Surrogate-model predictions

Q: What does ML-estimated HSE06 give for a hydrogen interstitial beside boron on the hafnium site in monoclinic HfO2 (P21/c)?
A: The fixed-charge binding energy (q = +1) is 1.03 eV.

Task: estimate the ML-HSE06 result for interstitial cobalt beside beryllium substituting for aluminum in α-Al2O3.
Answer: defect-pair binding energy for Be_Al(0) + Co_i(+3) → Be_Al–Co_i(+3) 1.2 eV

Q: What does surrogate HSE06 give for the P_S-Y_W pair in tungstenite (WS2) (P63/mmc)?
A: The defect-pair binding energy for P_S(-1) + Y_W(0) → P_S–Y_W(-1) is 0.33 eV.

Task: estimate the ML-predicted HSE06 result for Sc on In's site next to a vacancy of P in zinc-blende InP (F-43m).
Answer: binding energy of the complex formed via Sc_In(0) + v_P(+3) → Sc_In–v_P(+3) -0.04 eV

Q: What does estimated HSE06 give for a nearest-neighbor pair of Hf at a B site and a Hf atom occupying a B site in h-BN (P63/mmc)?
A: The pair binding energy at total charge 0 is 1.78 eV.

Task: estimate the estimated HSE06 result for a nickel atom at an interstitial site beside phosphorus replacing a carbon atom in C (Fd-3m).
Answer: stabilization energy of the pair in P_C(+1) + Ni_i(0) → P_C–Ni_i(+1) 0.06 eV

Task: estimate the surrogate HSE06 result for the Sc_B-Na_i complex in cubic BAs.
Answer: neutral-state association energy 0.37 eV

Task: estimate the ML-predicted HSE06 result for the C interstitial with a single As atom replacing N as its nearest neighbour in wurtzite GaN.
Answer: binding energy (positive if they attract) (As_N(0) + C_i(0) → As_N–C_i(0)) 0.3 eV